Estimated by a model fitted to DFT

According to ML-HSE06, the complex formed by bismuth at a substitutional site and a vanadium interstitial defect in diamond cubic Si (Fd-3m, No. 227) has an E_bind for Fermi energy at the valence band edge (> 0 is attractive) of -0.58 eV.
According to ML-predicted HSE06, a germanium–tellurium defect pair (Ge_Si–Te_N) in β-Si3N4 has an E_bind for neutral defects (> 0 is attractive) of 1.08 eV.
According to surrogate HSE06, Ta on Ga's site next to interstitial O in beta-Ga2O3 (C2/m) has an E_bind for (Ta_Ga–O_i)^{2+} formed from Ta_Ga^{2+} + O_i^{0} (> 0 is attractive) of 0.34 eV.
According to ML-estimated r²SCAN, nitrogen interstitial migration in zircon-type HfSiO4 (I41/amd, No. 141) (singly negative) has a migration barrier of 1.23 eV.